{"compound": "TmV2Co4B5Mo", "space_group": "Cmcm", "method": "ML-DFT (r2SCAN)", "elastic stiffness C12 [GPa]": 144}
{"compound": "Ni3Ge", "space_group": "Fm-3m, #225", "method": "ML-DFT (r2SCAN)", "elastic stiffness C12 [GPa]": 205}
{"compound": "Ag2ZnTiTe4", "space_group": "I-42m, #121", "method": "ML-DFT (r2SCAN)", "elastic stiffness C12 [GPa]": 42}
{"compound": "LaTiNbGe2", "space_group": "I-4m2, #119", "method": "ML-DFT (r2SCAN)", "elastic stiffness C12 [GPa]": 89}
{"compound": "Sr3La9InSn6Au2", "space_group": "Pm, #6", "method": "ML-DFT (r2SCAN)", "elastic stiffness C12 [GPa]": 30}
{"compound": "Ca2NiPt", "space_group": "Amm2, #38", "method": "ML-DFT (r2SCAN)", "elastic stiffness C12 [GPa]": 41}
{"compound": "CrSnS3", "space_group": "Pnma, #62", "method": "ML-DFT (r2SCAN)", "elastic stiffness C12 [GPa]": 27}
{"compound": "yttrium monoxide", "space_group": "Pnma, #62", "method": "ML-DFT (r2SCAN)", "elastic stiffness C12 [GPa]": 62}
{"compound": "Cr2Ni2BRhC2", "space_group": "P1, #1", "method": "ML-DFT (r2SCAN)", "elastic stiffness C12 [GPa]": 151}
{"compound": "Sr4TiSnBi6Pt4", "space_group": "Cm, #8", "method": "ML-DFT (r2SCAN)", "elastic stiffness C12 [GPa]": 45}
{"compound": "K9Zr2Sc3F22", "space_group": "Pnnm, #58", "method": "ML-DFT (r2SCAN)", "elastic stiffness C12 [GPa]": 24}
{"compound": "bismuth metaphosphate", "space_group": "Cc, #9", "method": "ML-DFT (r2SCAN)", "elastic stiffness C12 [GPa]": 23}
{"compound": "LuAu", "space_group": "Pm-3m, #221", "method": "ML-DFT (r2SCAN)", "elastic stiffness C12 [GPa]": 84}
{"compound": "Mg(IO3)(OH)", "space_group": "Pnma", "method": "ML-r²SCAN+rVV10", "elastic stiffness C12 [GPa]": 22}
{"compound": "Ti2Pd2Mg", "space_group": "P42/mnm", "method": "ML-DFT (r2SCAN)", "elastic stiffness C12 [GPa]": 113}
{"compound": "Zr2PdPt", "space_group": "P21/m", "method": "ML-DFT (r2SCAN)", "elastic stiffness C12 [GPa]": 140}
{"compound": "MgMn2O3", "space_group": "P-3m1, #164", "method": "ML-r²SCAN+U and HSE06", "elastic stiffness C12 [GPa]": 107}
{"compound": "Ba2SrCaRh2O8", "space_group": "C2/m, #12", "method": "ML-DFT (r2SCAN)", "elastic stiffness C12 [GPa]": 75}
{"compound": "Ti4Co5Zn", "space_group": "P4/mmm, #123", "method": "ML-DFT (r2SCAN)", "elastic stiffness C12 [GPa]": 106}
{"compound": "Ca3In2Si4", "space_group": "C2/m, #12", "method": "ML-DFT (r2SCAN)", "elastic stiffness C12 [GPa]": 40}
{"compound": "GaPtC2", "space_group": "Amm2, #38", "method": "ML-DFT (r2SCAN)", "elastic stiffness C12 [GPa]": 88}
{"compound": "RhTaFeRu", "space_group": "P4mm", "method": "ML-DFT (r2SCAN)", "elastic stiffness C12 [GPa]": 201}
{"compound": "LaPd2ZrSi", "space_group": "P4/nmm, #129", "method": "ML-DFT (r2SCAN)", "elastic stiffness C12 [GPa]": 91}
{"compound": "BeAl2C2", "space_group": "I-42d", "method": "ML-DFT (r2SCAN)", "elastic stiffness C12 [GPa]": 98}
{"compound": "Ba3Zr2VO9", "space_group": "C2/m, #12", "method": "ML-r²SCAN+U", "elastic stiffness C12 [GPa]": 90}
{"compound": "Ti2PdSb", "space_group": "I4/mmm", "method": "ML-DFT (r2SCAN)", "elastic stiffness C12 [GPa]": 113}
{"compound": "Sr6PtGa", "space_group": "P-31c, #163", "method": "ML-DFT (r2SCAN)", "elastic stiffness C12 [GPa]": 12}
{"compound": "Fe6Si2C", "space_group": "P4/mmm", "method": "ML-DFT (r2SCAN)", "elastic stiffness C12 [GPa]": 104}
{"compound": "Sc2Mg2Ga", "space_group": "Immm, #71", "method": "ML-DFT (r2SCAN)", "elastic stiffness C12 [GPa]": 44}
{"compound": "Mg4Bi2AsP", "space_group": "Cm, #8", "method": "ML-DFT (r2SCAN)", "elastic stiffness C12 [GPa]": 34}
{"compound": "Sc4ZrAl", "space_group": "Cmmm, #65", "method": "ML-DFT (r2SCAN)", "elastic stiffness C12 [GPa]": 48}
{"compound": "Sr4Mn24Pt6Rh3", "space_group": "I4/mmm, #139", "method": "ML-DFT (r2SCAN)", "elastic stiffness C12 [GPa]": 51}